We used a machine-learned model to estimate what the named method would give for every value below; these are not calculations or measurements. Some random noise has been added.

We consider Ni (111) deposited over Al at a dose of 5.1e14 cm^-2 on HfSiO4 (100) (zircon type) (remark: not checked against measurements), for which the estimated DFT-r2SCAN relaxed adhesion energy (work per area to split the interface, minimized over which surface keeps the impurity) is about 1.1 J m⁻².
Within the estimated r2SCAN+rVV10 approximation, the separation energy per unit area (after relaxation, impurity kept on the side that minimizes the energy) for the Y (0001)/TaN (10-11) (ε-TaN structure) junction incorporating N at an areal density of 5.0 nm^-2 (remark: this method has passed no lab check, and failed one on pairs that react) takes the value 2.6 J m⁻².
The estimated DFT-r2SCAN number for the film-substrate work of separation (including relaxation, with the impurity remaining on the surface where it is more stable) of the Pd (001)/ZrO2 (-111) (baddeleyite structure) junction incorporating 7.9e14 atoms/cm² of Cl (remark: not checked against measurements) is 0.3 J m⁻².
The estimated r2SCAN+rVV10 result for the separation energy per unit area (after relaxation, impurity kept on the side that minimizes the energy) of the Sn (100)-on-LiNbO3 (11-20) (lithium niobate type) interface carrying C at a dose of 4.9e14 cm^-2 (remark: this method failed a lab check: a work of adhesion's change between two substrates) is about 0.47 J m⁻².
The estimated r2SCAN+rVV10 data give the interfacial work of separation (both surfaces relaxed, impurity retained by the one that binds it more strongly) for a layer of W (110) on a substrate of WC-terminated W2C (110) (ζ-Fe2N type) with Si at a coverage of 0.82 ML sandwiched between them (remark: this method has passed no lab check, and failed one on pairs that react) as 3.7 J m⁻².
